At the ML-HSE06 level, NaSr(BH4)3 in #33 shows an electronic part of the relative permittivity (ε_el) of 2.4.
At the ML-r2SCAN level, wurtz-kesterite Li2ZnSnS4 shows an electronic part of the relative permittivity (ε_el) of 4.6.
At the ML-HSE06 level, CaGe(BO3)2 in #167 shows an electronic part of the relative permittivity (ε_el) of 3.0.
At the ML-r2SCAN level, CaNd8GeS14 in I41/a shows an electronic part of the relative permittivity (ε_el) of 7.1.